- Hg4BeSe5 (I-4), interstitial Cu: an ML model of the study of a defect (r²SCAN+rVV10, against HSE06's band edges) (remark: further charges may be stable) E_f(defect) at EF = (EV + EC)/2 for the most favorable chemical potentials 0.3 eV
- Ca3Al2As4 (C2/c), Cl on Ca's site, in the growth that favours it most: ML-r²SCAN with HSE06 band edges (remark: further charges may be stable) midgap formation energy 1.4 eV
- GaTaO4 (Pnc2, No. 30), W substitutional on Ga (WGa): an ML model of the study of a defect (r²SCAN, against HSE06's band edges) (remark: further charges may be stable) E_f(defect) at EF = (EV + EC)/2 for the most favorable chemical potentials -1.1 eV
- In4As3P (P-43m, No. 215), Mg substitutional on In (MgIn), in the growth that favours it most: ML-r²SCAN with HSE06 band edges (remark: further charges may be stable) midgap formation energy 0.6 eV
- MgCdTe2 (P-4m2), Cs on Cd's site: an ML model of the study of a defect (r²SCAN+rVV10, against HSE06's band edges, with one trapped carrier's self-interaction removed) (remark: further charges may be stable) E_f(defect) at EF = (EV + EC)/2 for the most favorable chemical potentials 1.9 eV
- Sb2Te2Se (R-3m), interstitial Te, in the growth that favours it most: ML-r²SCAN+rVV10 with HSE06 band edges (remark: further charges may be stable) midgap formation energy 2.1 eV
- SiO2 (Pbca, No. 61), P substitutional on O (PO), in the growth that favours it most: ML-r²SCAN with HSE06 band edges (remark: further charges may be stable) midgap formation energy 4.7 eV
- GeZn4Te5 (R3m), Al on Zn's site, in the growth that favours it most: ML-r²SCAN with HSE06 band edges (remark: further charges may be stable) midgap formation energy 0.5 eV
- Ho2Si2O7 (C2/m, No. 12), interstitial Si (Si_{i}), in the growth that favours it most: ML-r²SCAN with HSE06 band edges (remark: further charges may be stable) midgap formation energy 3.3 eV
- MgCuP (Pnma, No. 62), Pm substitutional on Cu (PmCu), in the growth that favours it most: ML-r²SCAN with HSE06 band edges (remark: further charges may be stable) midgap formation energy 5.1 eV
- CdZnSi2P4 (I-4), O on P's site: an ML model of the study of a defect (r²SCAN, against HSE06's band edges) (remark: further charges may be stable) E_f(defect) at EF = (EV + EC)/2 for the most favorable chemical potentials 2.1 eV
- MgAs2 (I4_122, No. 98), Si substitutional on As (SiAs), in the growth that favours it most: ML-r²SCAN with HSE06 band edges (remark: further charges may be stable) midgap formation energy 1.8 eV
- KNbO3 (R-3, No. 148), interstitial K (K_{i}), in the growth that favours it most: ML-r²SCAN with HSE06 band edges (remark: further charges may be stable) midgap formation energy 0.1 eV
- Ge3Ir2Te3 (R-3, No. 148), Mg in an interstitial position (Mg_{i}): an ML model of the study of a defect (r²SCAN, against HSE06's band edges) (remark: further charges may be stable) E_f(defect) at EF = (EV + EC)/2 for the most favorable chemical potentials 2.1 eV
- α-Mg2GeO4, Mg vacancy defect (VMg), in the growth that favours it most: ML-r²SCAN with HSE06 band edges (remark: further charges may be stable) midgap formation energy 2.8 eV
- CuGa2AsS2 (I-4m2, No. 119), O substitutional on Cu (OCu), in the growth that favours it most: ML-r²SCAN with HSE06 band edges (remark: further charges may be stable) midgap formation energy 2.0 eV